ML estimates (not calculations).

ML-r2SCAN+rVV10 gives amorphous Ge–Se–S (5 at.% Ge, 16 at.% Se and 79 at.% S) (remark: a learned potential made the glass) a mass density of 2.47 g/cm^3.